Task: estimate the ML-r2SCAN+rVV10 result for Se5Sn5Te (Ima2, #46).
Answer: shear modulus 16.7 GPa